Machine-learning estimates, not calculations

Crystal, Space group, System, Functional, Result
silicon, -, iron atom at an interstitial site next to a N_i interstitial, surrogate HSE06, reaction energy gain for Fe_i(+1) + N_i(0) → Fe_i–N_i(+1) 1.27 eV
4H-SiC, -, first-neighbour pair formed by the F_C substitutional defect and F on the C sublattice, ML-predicted HSE06, charge-conserving binding energy for F_C(+1) + F_C(+1) → F_C–F_C(+2) 0.93 eV
wurtzite GaN, -, substitutional Be on the Ga sublattice paired with interstitial Ni, ML-HSE06, "binding energy, neutral complex from neutral partners 2.77 eV"
C, Fd-3m, P_C-Zn_C complex, surrogate HSE06, binding energy (positive if they attract) (P_C(+1) + Zn_C(-2) → P_C–Zn_C(-1)) 1.58 eV
zinc-blende GaAs, F-43m, In substituting for Ga next to substitutional La on the Ga site, ML-estimated HSE06, "binding energy, neutral complex from neutral partners -0.03 eV"
alpha-Al2O3, R-3c, complex of Hf at a site normally held by Al and the Cu_i defect at nearest-neighbour separation, ML-predicted HSE06, fixed-charge binding energy (q = +1) 0.75 eV
bulk 2H-WSe2, -, Ag on W's site next to Li on W's site, ML-HSE06, defect-pair binding energy for Ag_W(0) + Li_W(-1) → Ag_W–Li_W(-1) 1.5 eV
wurtzite ZnO, -, Mo_Zn substitutional defect and Mn at a site normally held by Zn on neighbouring sites, surrogate HSE06, fixed-charge binding energy for Mn_Zn(0) + Mo_Zn(+2) → Mn_Zn–Mo_Zn(+2) 0.19 eV